Estimates for ideal, clean interfaces

Nb<sub>3</sub>Ge(100)/MgSiN<sub>2</sub>(010) interface by surrogate r2SCAN+rVV10 (remark: this method failed a lab check: work of separation) -> work of separation 2.83 J/m²
cubic NbN(100)/Pt(100) interface by surrogate r2SCAN+rVV10 -> work of separation 3.82 J/m²
Ni<sub>3</sub>Sn<sub>4</sub>(100)/LaMg(100) interface by surrogate r2SCAN+rVV10 -> work of separation 2.82 J/m²
SrSn(010)/TiGe<sub>2</sub>(010) interface by surrogate r2SCAN+rVV10 -> work of separation 1.02 J/m²